These notes report only estimates from a machine-learned model of what the named methods would give, not calculations or measurements. Some random noise has been added.

For Cr_Si–Cr_Si in zinc-blende GeSi (ordered arrangement of the alloy atoms), we find the ML-estimated HSE06 hybrid DFT binding energy E_b for neutral defects (positive = bound) to be 0.7 eV.
Here the binding energy of the added interstitial for the N_i defect held at a vacancy whose nearest neighbours include three Bi in diamond-cubic Ge (Fd-3m) (remark: all defects neutral) is given by ML-estimated HSE06 hybrid DFT as 1.07 eV.
If you need the total association energy (energy released when the vacancy and all dopants come together, all species neutral) for the In2Be2V cluster in Si, ML-estimated HSE06 hybrid DFT gives 5.9 eV.
Question: For a dopant-vacancy complex of composition C2V in Si after capturing Cl at an interstitial site (remark: all defects neutral), what is the interstitial trapping energy in ML-estimated HSE06 hybrid DFT? Answer: 4.58 eV.
The predicted binding energy (energy released on pairing) for neutral defects for P on Ge's site next to Ru on Ge's site in diamond-cubic Ge (Fd-3m), using ML-estimated HSE06 hybrid DFT, is 1.6 eV.
Checked the ML-estimated HSE06 hybrid DFT pair binding energy (neutral pair from neutral constituents, positive = bound) for a scandium–copper defect pair (Sc_i–Cu_Si) in zinc-blende Si0.5Ge0.5 (an ordered alloy) and got 2.6 eV.
The ML-estimated HSE06 hybrid DFT functional places the total cluster binding energy for a complex of one vacancy and one Be and one P on adjoining lattice sites in diamond-cubic Ge (No. 227) (remark: all defects neutral) at 2.50 eV.
Turning to Ba on Ge's site next to Ru on Ge's site in zinc-blende SiGe (F-43m, an ordered alloy), the ML-estimated HSE06 hybrid DFT binding energy Eb (positive means attraction) for neutral defects amounts to 1.38 eV.
[ML-estimated HSE06 hybrid DFT] The binding energy (positive if they attract) (between neutral defects) for a Ni_{i}-H_{i} pair in diamond-cubic germanium is 1.78 eV.
ML-estimated HSE06 hybrid DFT puts the association energy (energy cost of separating the pair) for neutral pair from neutral constituents for the zinc-cadmium pair (Zn_i–Cd_Si) in Si at 2.1 eV.
The ML-estimated HSE06 hybrid DFT data give the complex binding energy (neutral defects, positive if bound) for Ta_i-Ta_Si in zinc-blende SiGe (chemically ordered alloy) as 1.7 eV.
The ML-estimated HSE06 hybrid DFT binding energy (positive if they attract) (between neutral defects) for Ni at an interstitial site complexed with C at an interstitial site in diamond cubic Si (Fd-3m, cubic) is 1.4 eV.
Note on interstitial Fe next to interstitial Na in zinc-blende SiGe (F-43m, an ordered alloy): binding energy (positive if they attract) (between neutral defects) with ML-estimated HSE06 hybrid DFT is 0.73 eV.
Checked the ML-estimated HSE06 hybrid DFT binding energy E_b for neutral defects (isolated defects minus complex) for a substitutional vanadium impurity at the silicon site neighboring sodium at an interstitial site in zinc-blende Si0.5Ge0.5 (F-43m, alloy with ordered site occupancy) and got about 0.7 eV.
We consider the vanadium interstitial attached to a complex of one vacancy and one Se on adjoining lattice sites in diamond cubic Si (No. 227), for which the ML-estimated HSE06 hybrid DFT interstitial binding energy (relative to the existing neutral cluster and a distant neutral interstitial, positive if bound) is about 2.7 eV.
What does ML-estimated HSE06 hybrid DFT give for the interstitial trapping energy (energy before capture minus energy after, neutral charge states throughout) of a single BV defect in diamond-cubic Ge (Fd-3m) with the Pt_i defect attached? 4.54 eV.
